Machine-learning estimates for known or invented materials (not simulated directly).

At the ML-r²SCAN level, a neutral Ra vacancy in Ra2Nb5O9 in P4/mmm (Ra-rich) shows a formation enthalpy of 3.59 eV.
According to ML-r²SCAN, the V_Ag^{0} defect in AgZn2GaS4 in I-42m, No. 121 (silver chemical potential at its upper limit) has a formation enthalpy of 1.30 eV.